amorphous Mg–Si–Ge–O (26.1 at.% Mg, 12.2 at.% Si, 3.8 at.% Ge and 58 at.% O) / ML-r2SCAN+rVV10 (remark: a learned potential made the glass) / mass density 3.1 g/cm^3
amorphous Al–Y–Hf–O (18.3 at.% Al, 10.3 at.% Y, 9.5 at.% Hf and 61.9 at.% O) / ML-r2SCAN+rVV10 (remark: a learned potential made the glass) / mass density 5.6 g/cm^3
amorphous Si–Sn–In–O (14.5 at.% Si, 12.5 at.% Sn, 7.6 at.% In and 65.4 at.% O) / ML-r2SCAN+rVV10 (remark: a learned potential made the glass) / mass density 4.8 g/cm^3
amorphous Hf–Ta–Si–O (17.9 at.% Hf, 8.6 at.% Ta, 5.4 at.% Si and 68.1 at.% O) / ML-r2SCAN+rVV10 (remark: a learned potential made the glass) / mass density 7.7 g/cm^3
amorphous MgInTeS (atomic ratio Mg:In:Te:S = 16:10:8:66) / ML-r2SCAN+rVV10 (remark: a learned potential made the glass) / mass density 3.2 g/cm^3
amorphous B–P–Si–O (20.4 at.% B, 9.2 at.% P, 5.6 at.% Si and 64.8 at.% O) / ML-r2SCAN+rVV10 (remark: a learned potential made the glass) / mass density 2.2 g/cm^3
amorphous Ga77La23 oxide / ML-r2SCAN+rVV10 (remark: a learned potential made the glass) / mass density 5.5 g/cm^3
amorphous W57P29Y9Sr5 oxide / ML-r2SCAN+rVV10 (remark: a learned potential made the glass) / mass density 4.7 g/cm^3
amorphous In–Zn–Sn–O (16.9 at.% In, 15.3 at.% Zn, 9.1 at.% Sn and 58.8 at.% O) / ML-r2SCAN+rVV10 (remark: a learned potential made the glass) / mass density 6.5 g/cm^3
amorphous In–Zn–Sn–O (18.3 at.% In, 12.6 at.% Zn, 9.7 at.% Sn and 59.4 at.% O) / ML-r2SCAN+rVV10 (remark: a learned potential made the glass) / mass density 6.5 g/cm^3
amorphous In–Si–Sn–O (17 at.% In, 11.6 at.% Si, 7.6 at.% Sn and 63.8 at.% O) / ML-r2SCAN+rVV10 (remark: a learned potential made the glass) / mass density 5.4 g/cm^3
amorphous In75Ir20Zn5 oxide / ML-r2SCAN+rVV10 (remark: a learned potential made the glass) / mass density 7.1 g/cm^3
amorphous Si72Al28 oxynitride with 8% N / ML-r2SCAN+rVV10 (remark: a learned potential made the glass) / mass density 2.5 g/cm^3
amorphous Si46Al40Y14 oxide / ML-r2SCAN+rVV10 (remark: a learned potential made the glass) / mass density 3.0 g/cm^3
amorphous Zn–Sn–In–O (16.7 at.% Zn, 12.7 at.% Sn, 11.4 at.% In and 59.2 at.% O) / ML-r2SCAN+rVV10 (remark: a learned potential made the glass) / mass density 6.4 g/cm^3
amorphous Zr53N38Ta9 / ML-r2SCAN (remark: a learned potential made the glass) / mass density 7.4 g/cm^3
amorphous Al–Ta–O–N (30.8 at.% Al, 9.7 at.% Ta, 37.5 at.% O and 22 at.% N) / ML-r2SCAN+rVV10 (remark: a learned potential made the glass) / mass density 5.1 g/cm^3
amorphous Sb17Te62P21 / ML-r2SCAN+rVV10 (remark: a learned potential made the glass) / mass density 5.4 g/cm^3
amorphous Ti64Bi15Nb15Si6 oxide / ML-r2SCAN+rVV10 (remark: a learned potential made the glass) / mass density 4.8 g/cm^3
amorphous In–Zn–Mg–O (29.1 at.% In, 9.8 at.% Zn, 3.8 at.% Mg and 57.3 at.% O) / ML-r2SCAN+rVV10 (remark: a learned potential made the glass) / mass density 6.4 g/cm^3
Ge-Te-Ba glass (42 at.% Te and 8 at.% Ba, balance Ge) / ML-r2SCAN+rVV10 (remark: a learned potential made the glass) / mass density 5.4 g/cm^3
amorphous GeAsSe (atomic ratio Ge:As:Se = 30:14:56) / ML-r2SCAN+rVV10 (remark: a learned potential made the glass) / mass density 4.4 g/cm^3
amorphous GeSeS (atomic ratio Ge:Se:S = 4:85:11) / ML-r2SCAN+rVV10 (remark: a learned potential made the glass) / mass density 4.0 g/cm^3
amorphous Ta–P–Mg–O (25.2 at.% Ta, 2.3 at.% P, 1.8 at.% Mg and 70.7 at.% O) / ML-r2SCAN+rVV10 (remark: a learned potential made the glass) / mass density 6.9 g/cm^3
amorphous W61Sn39 oxide / ML-r2SCAN+rVV10 (remark: a learned potential made the glass) / mass density 5.9 g/cm^3
amorphous Te–Al–Ti–O (27.4 at.% Te, 5.1 at.% Al, 1.7 at.% Ti and 65.8 at.% O) / ML-r2SCAN+rVV10 (remark: a learned potential made the glass) / mass density 5.2 g/cm^3
amorphous Al–B–Sr–O (28 at.% Al, 7.4 at.% B, 5.8 at.% Sr and 58.8 at.% O) / ML-r2SCAN+rVV10 (remark: a learned potential made the glass) / mass density 3.1 g/cm^3
amorphous Si–Na–B–O (25.3 at.% Si, 10.1 at.% Na, 3.5 at.% B and 61 at.% O) / ML-r2SCAN+rVV10 (remark: a learned potential made the glass) / mass density 2.3 g/cm^3
amorphous La–Nb–Hf–O (17 at.% La, 8.7 at.% Nb, 9 at.% Hf and 65.3 at.% O) / ML-r2SCAN+rVV10 (remark: a learned potential made the glass) / mass density 6.6 g/cm^3
amorphous Bi–Nb–O (29.6 at.% Bi, 7.4 at.% Nb and 63 at.% O) / ML-r2SCAN+rVV10 (remark: a learned potential made the glass) / mass density 7.7 g/cm^3
amorphous Si–W–Ti–O (15 at.% Si, 11.8 at.% W, 2.6 at.% Ti and 70.6 at.% O) / ML-r2SCAN+rVV10 (remark: a learned potential made the glass) / mass density 3.8 g/cm^3
amorphous As52Ge19Ga24S5 / ML-r2SCAN+rVV10 (remark: a learned potential made the glass) / mass density 5.0 g/cm^3